Approximate values: calculated results with some random noise added.

Approximate r²SCAN puts the grain boundary segregation free energy for cobalt containing dissolved nickel at 400 kelvin at about -0.24 eV.
We consider gold containing dissolved technetium at 500 kelvin, for which the approximate r²SCAN grain boundary segregation free energy is -0.2 eV.
Based on approximate r²SCAN, the grain boundary segregation free energy for Sr in Mo at 800 K is estimated at -2.17 eV.
Using approximate r²SCAN, we find that the grain boundary segregation free energy for molybdenum containing dissolved ruthenium at 650 kelvin is about -1.05 eV.
What does approximate r²SCAN give for the grain boundary segregation free energy of aluminum containing dissolved lanthanum at 400 kelvin? about -2.01 eV.
Question: For titanium containing dissolved fluorine at 900 kelvin, what is the grain boundary segregation free energy in approximate r²SCAN? Answer: -0.21 eV.
Approximate r²SCAN puts the grain boundary segregation free energy for S in an hcp Co matrix (T = 700 K) at -0.26 eV.
We report the approximate r²SCAN grain boundary segregation free energy for gold containing dissolved thallium at 450 kelvin as about -0.5 eV.
Here the grain boundary segregation free energy for ruthenium containing dissolved hydrogen at 850 kelvin is given by approximate r²SCAN as about -0.23 eV.
The predicted grain boundary segregation free energy for Rh in an hcp Co matrix (T = 600 K), using approximate r²SCAN, is about -0.05 eV.
Density functional theory with approximate r²SCAN puts the grain boundary segregation free energy for ruthenium containing dissolved aluminum at 600 kelvin at -0.28 eV.
The approximate r²SCAN number for the grain boundary segregation free energy of silver containing dissolved indium at 750 kelvin is about -0.19 eV.
